Machine-learning estimates, not calculations

- HfSe3(001) deposited on KAuO2(011): estimated r2SCAN+rVV10 interfacial work of separation 0.34 J/m^2
- LuMg(100) deposited on V2C(110): estimated r2SCAN+rVV10 interfacial work of separation 3.76 J/m^2
- Fm-3m NiSi2(111) on P63/mmc Be(0001): estimated r2SCAN+rVV10 interfacial work of separation 2.17 J/m^2
- MgTa2O6(100) deposited on ZnWO4(010): estimated r2SCAN+rVV10 interfacial work of separation 0.89 J/m^2
- V6C5(0001) deposited on Ti6O(0001): estimated r2SCAN+rVV10 interfacial work of separation 6.54 J/m^2
- Co2FeAl(100) deposited on TaIr3(111): estimated r2SCAN+rVV10 interfacial work of separation 4.7 J/m^2
- Ga2AsP(112) [zincblende (110)] deposited on Cu3VS4(110): estimated r2SCAN+rVV10 interfacial work of separation 1.01 J/m^2
- orthorhombic BaTiO3(100) deposited on ZnAl2O4(100): estimated r2SCAN+rVV10 interfacial work of separation 2.4 J/m^2
- Fe3Al(110) deposited on TiGa3(101): estimated r2SCAN+rVV10 interfacial work of separation 3.33 J/m^2
- Si(111) deposited on RbTmO2(10-11): estimated r2SCAN+rVV10 interfacial work of separation 0.79 J/m^2
- CaHBr(001) deposited on Sb2S3(100): estimated r2SCAN+rVV10 interfacial work of separation 0.19 J/m^2
- HoHg(110) deposited on CeO2(111): estimated r2SCAN+rVV10 (remark: this method failed a lab check: work of separation) interfacial work of separation 2.26 J/m^2
- LiPb(11-20) deposited on triclinic HfZrO4(001) [baddeleyite (001)]: estimated r2SCAN+rVV10 (remark: this method failed a lab check: work of separation) interfacial work of separation 1.15 J/m^2
- Zr(0001) deposited on PdCu3(100): estimated r2SCAN+rVV10 interfacial work of separation 4.12 J/m^2
- TlBiTe2(10-14) deposited on MgSb2O6(100): estimated r2SCAN+rVV10 interfacial work of separation 0.86 J/m^2
- Fe(110)/Bi2O3(010) (bismite structure): estimated r2SCAN+rVV10 (remark: this method failed a lab check: a work of adhesion's change between two substrates) interfacial work of separation 1.35 J/m^2
- Zr(0001) on PbF2(111) (fluorite structure): estimated r2SCAN+rVV10 (remark: this method failed a lab check: a work of adhesion's change between two substrates) interfacial work of separation 2.27 J/m^2
- Al(110) deposited on ScSe(100): estimated r2SCAN+rVV10 interfacial work of separation 1.08 J/m^2
- Hf(0001)/Li3PO4(110) (lithiophosphate structure): estimated r2SCAN+rVV10 (remark: this method failed a lab check: a work of adhesion's change between two substrates) interfacial work of separation 0.85 J/m^2
- Pt2Te3(0001) deposited on CaAg(010): estimated r2SCAN+rVV10 interfacial work of separation 1.18 J/m^2
- NaAlF4(010) deposited on Ac2O3(0001): estimated r2SCAN+rVV10 interfacial work of separation 0.78 J/m^2
- IrO2(110) deposited on PbTe(100): estimated r2SCAN+rVV10 (remark: this method failed a lab check: work of separation) interfacial work of separation 1.32 J/m^2
- SrNb2O6(010) deposited on GaSb(110): estimated r2SCAN+rVV10 interfacial work of separation 0.44 J/m^2
- NbC(100) deposited on Pd2B(010): estimated r2SCAN+rVV10 interfacial work of separation 2.15 J/m^2
- WTe2(001) deposited on YIr2(111): estimated r2SCAN+rVV10 interfacial work of separation 1.7 J/m^2
- WC(11-20) deposited on Cu(100): estimated r2SCAN+rVV10 interfacial work of separation 3.63 J/m^2
- Ta2B(001) deposited on AcOCl(001): estimated r2SCAN+rVV10 (remark: this method failed a lab check: work of separation) interfacial work of separation 0.86 J/m^2
- Ti(10-10) deposited on Ca(110): estimated r2SCAN+rVV10 interfacial work of separation 1.9 J/m^2
- Mg(0001) deposited on NiTe2(0001): estimated r2SCAN+rVV10 interfacial work of separation 1.01 J/m^2
- PtSn2(110) deposited on YF3(111): estimated r2SCAN+rVV10 (remark: this method failed a lab check: work of separation) interfacial work of separation 0.4 J/m^2
- ZnO(11-20) deposited on MgMoN2(0001): estimated r2SCAN+rVV10 interfacial work of separation 2.26 J/m^2
- TiSe2(0001) deposited on Tb(0001): estimated r2SCAN+rVV10 interfacial work of separation 2.57 J/m^2